Estimates, from a fitted model

Columns: ML-estimated electron affinity E_A [eV]; ML-estimated band-gap energy [electron volts]; ML-estimated enthalpy of formation ΔH_f [eV/atom]; ML-estimated Young's modulus [GPa]
PbI4, 4.2, 1.64, -0.32, 14.6
TiCd2Te5, 4.4, 0.72, -0.52, 35.4
Bi4Ag3InLa4S15, 3.8, 1.37, -1.11, 64
holmium(III) telluride, 4.2, 0.95, -1.56, 61
Zn0.3Cd0.7SnSb2, 4.4, 0.18, -0.07, 53
CsLi2Sb (Fm-3m), 1.6, 1.41, -0.63, 26.5
PbMg2S4, 3.8, 2.07, -1.05, 59
NaRb2As, 1.5, 0.67, -0.45, 17.9
Mg0.09Zn0.91O, 4.5, 3.44, -1.91, 116
Cu2MgGeSe4 (P31), 4.3, 1.64, -0.59, 62
Ag0.59Ga0.575Si0.252Ge0.168S2, 4.0, 3.03, -0.68, 56
Hg4ZnC6Cl4S6O6, 3.4, 3.42, -0.65, 17.2
YbNa2GeS4, 3.9, 2.38, -1.43, 55
CH6NSn0.5Ge0.5Br3, 3.7, 2.23, -0.45, 14.8
Fe1.19Sn0.81N2, 4.1, 0.72, -0.11, 197
Li0.97Na0.03Br, 1.2, 7.35, -1.82, 38.6